Calculated results with some random noise added

crystal & symmetry & system & functional & remark & result \\
\hline
β-Si3N4 & - & P in place of one Si atom next to an extra, interstitial H atom & approximate HSE06 & some electrons of P_Si–H_i(-4) may be the host's own; P_Si–H_i(-4) may not be converged; some electrons of P_Si(-3) may be the host's own & equilibrium binding energy at the conduction band's bottom 0.48 eV \\
rutile SnO2 & - & N substituting for O next to N in place of one O atom & approximate HSE06 & - & -1/-2 thermodynamic level (from VBM) 3.12 eV \\
TiO2 & P42/mnm & Au_i, q = +3, rutile & approximate r2SCAN & The test that the top is a first-order saddle didn't settle & activation energy for migration (along [0 0 1]) 1.07 eV \\
crystalline InGaZnO4, with Ga and Zn ordered in rows & - & one F atom in an interstitial position with one N atom in place of a host O atom as its nearest neighbour & approximate HSE06 & N_O–F_i can rearrange into a lower defect & -1/-2 transition level relative to the CBM (downward) 0.49 eV \\
wurtzite GaN & - & complex of F at a N site and Zn in place of one Ga atom & approximate HSE06 & - & neutral binding energy 4.01 eV \\
HfO2 & Pca21 & Sn hopping via vacancies, polar orthorhombic, on Hf's site, paired with a vacancy of Hf, charge -4 & approximate r2SCAN & The r2SCAN search in the smaller supercell gave a path whose top lies 0.5 eV above this path's highest saddle in that same cell; The r2SCAN search in 96 sites also met a path whose top is at only about 2.2 eV & migration barrier (along [0 0 1]) 2.32 eV \\
HfZrO4 & Pc & V_O vacancy beside lanthanum in place of one hafnium atom, an ordered alloy & approximate HSE06 & the host may rearrange around La_Hf(+2) & complex binding energy with E_F at the host's own trapped hole's level 0.89 eV \\
α-quartz SiO2 & P3221 & P_Si-V_Si complex & approximate HSE06 & - & fixed-charge binding energy for P_Si(+1) + v_Si(-1) → P_Si–v_Si(0) 2.59 eV \\
SnO & P4/nmm & interstitial B carrying total charge +1, tetragonal & approximate r2SCAN & r2SCAN's barrier changed by +0.57 eV from the smaller supercell to the larger, so it may not be converged in the cell's size & hopping barrier for long-range diffusion (within the (0 0 1) plane) 1.19 eV \\
wurtzite ZnO & - & substitutional C on the O sublattice diffusing with a O vacancy carrying total charge 0 & approximate r2SCAN & - & migration barrier (in all three dimensions) 1.71 eV \\
4H-SiC & - & vacant C site directly beside one B atom in place of a host C atom & approximate HSE06 & - & binding energy with the Fermi level at mid-gap 1.04 eV \\
silicon & - & Sb_Si-Sn_Si complex & approximate HSE06 & - & binding energy (positive if they attract) (Fermi level at mid-gap) 0.04 eV \\